# Approximate values from a learned model for known or invented materials

## triclinic Si38H28N2O8 (P-1, triclinic)
ML-r²SCAN+rVV10 results
hole effective mass: 1.96 m0

## tetragonal Mn2RaP2 (I4/mmm, tetragonal)
ML-r²SCAN+rVV10 results
hole effective mass: 1.04 m0

## K4Li2MnReH12 (P3)
ML-r²SCAN results
hole effective mass: 18.4 m0

## triclinic CsGaUO10As2 (P-1, triclinic)
ML-r²SCAN results
hole effective mass: 9.5 m0